Estimated by a model fitted to DFT

According to ML-estimated r2SCAN+rVV10, HfN (100) on CrO2 (100) has a separation work of 3.5 J/m2.
According to ML-estimated r2SCAN+rVV10, Tl (10-10) on Sn (100) has a separation work of 0.9 J/m2.
According to ML-estimated r2SCAN+rVV10, cubic La (110) on ferroelectric orthorhombic HfO2 (110) (remark: this method failed a lab check: work of separation) has a separation work of 2.4 J/m2.
According to ML-estimated r2SCAN+rVV10, Fm-3m LiCl(100) on P-3m1 La2O2Se(01-11) has a separation work of 0.4 J/m2.
At the ML-estimated r2SCAN+rVV10 level, YN (100) on LiBr (100) shows a separation work of 0.4 J/m2.
At the ML-estimated r2SCAN+rVV10 level, Pb (110) on Sn (101) shows a separation work of 1 J/m2.
According to ML-estimated r2SCAN+rVV10, Nb5Ge3 (110) on Sc3InN (110) has a separation work of 2.5 J/m2.
At the ML-estimated r2SCAN+rVV10 level, I4/mmm La2BiO2(101) on P-3m1 SrMg2As2(0001) (remark: this method failed a lab check: work of separation) shows a separation work of 1 J/m2.
According to ML-estimated r2SCAN+rVV10, TmTl (110) on Pd4S (001) has a separation work of 3.5 J/m2.
At the ML-estimated r2SCAN+rVV10 level, SrPd5 (10-10) on Ni3B (001) shows a separation work of 4.4 J/m2.
At the ML-estimated r2SCAN+rVV10 level, Be (0001)/Ti-ended Ti2SC (0001) (remark: this method has passed no lab check, and failed one on pairs that react) shows an ideal work of separation (W_sep) of 4.1 J/m2.
At the ML-estimated r2SCAN+rVV10 level, bcc W (100) on Te2SO7 (010) (remark: this method failed a lab check: work of separation) shows a separation work of 1.1 J/m2.
According to ML-estimated r2SCAN+rVV10, PbO (100) on LiO (0001) has a separation work of 0.5 J/m2.
At the ML-estimated r2SCAN+rVV10 level, Fm-3m Na2S(110) on Fm-3m Mg2Si(110) shows a separation work of 1.3 J/m2.
According to ML-estimated r2SCAN+rVV10, ZrSi2 (001) on LaGaO3 (001) (remark: this method failed a lab check: work of separation) has a separation work of 1.4 J/m2.
At the ML-estimated r2SCAN+rVV10 level, Ti3B4 (001) on Nb6C5 (11-1) shows a separation work of 3.8 J/m2.
At the ML-estimated r2SCAN+rVV10 level, Os (0001)/YVO4 (110) (remark: this method failed a lab check: a work of adhesion's change between two substrates) shows an ideal work of separation (W_sep) of 1.1 J/m2.
According to ML-estimated r2SCAN+rVV10, Pm-3m FeRh(100) on C2/m Ni3Sn4(100) has a separation work of 3.8 J/m2.
At the ML-estimated r2SCAN+rVV10 level, ZrB2 (10-11) on Co2FeAl (110) shows a separation work of 3.9 J/m2.
At the ML-estimated r2SCAN+rVV10 level, Pb (001)/Ti-ended CaTiO3 (010) (remark: this method failed a lab check: a work of adhesion's change between two substrates) shows an ideal work of separation (W_sep) of 0.5 J/m2.
At the ML-estimated r2SCAN+rVV10 level, I4/m Zr5Te4(100) on Immm CsO(010) (remark: this method failed a lab check: work of separation) shows a separation work of 0.3 J/m2.
According to ML-estimated r2SCAN+rVV10, CrCl3 (0001) on MgAl2O4 (111) has a separation work of 0.5 J/m2.
According to ML-estimated r2SCAN+rVV10, Hf3Al3C5 (0001) on cubic ZrO2 (111) (remark: this method failed a lab check: work of separation) has a separation work of 2.4 J/m2.
At the ML-estimated r2SCAN+rVV10 level, MnAl (001) on Ag3PO4 (100) (remark: this method failed a lab check: work of separation) shows a separation work of 2.8 J/m2.
According to ML-estimated r2SCAN+rVV10, NdHg (100) on Ni (110) has a separation work of 3.8 J/m2.
At the ML-estimated r2SCAN+rVV10 level, Pm-3n Cr3Si(111) on P42/mnm Ti2N(210) shows a separation work of 4.8 J/m2.
According to ML-estimated r2SCAN+rVV10, I4/m Ti5Se4(100) on P6/mmm NbAu2(11-20) has a separation work of 1.8 J/m2.
At the ML-estimated r2SCAN+rVV10 level, Hf3Ge2 (111) on LaRh (010) shows a separation work of 2.4 J/m2.
According to ML-estimated r2SCAN+rVV10, K (110)/CaTiO3 (100) (remark: this method failed a lab check: a work of adhesion's change between two substrates) has an ideal work of separation (W_sep) of 0.7 J/m2.
At the ML-estimated r2SCAN+rVV10 level, InAs (110) on LaSeF (10-10) shows a separation work of 0.4 J/m2.
At the ML-estimated r2SCAN+rVV10 level, P4/mmm FePd(101) on P2/c ScNbO4(010) (remark: this method failed a lab check: work of separation) shows a separation work of 0.9 J/m2.
At the ML-estimated r2SCAN+rVV10 level, Li2PdO2 (001) on SiSe2 (110) shows a separation work of 0.3 J/m2.